(011) CsPdAs surface (P2_1/c) | ML-r2SCAN | surface energy γ: 0.29 J m⁻²
IrFe3B4 (Pm), neutral missing Fe atom, Fe-rich | ML-r2SCAN | formation energy: 1.05 eV